Surrogate-model predictions (not calculations)

Crystal  Symmetry  Theory  Result
VNi8O2  C2/m  ML-r2SCAN  interband contribution to ε2 at 1.5 eV 37.1
Au4In2Ni3  R3  ML-r²SCAN+rVV10  R(450 nm) 52.2 %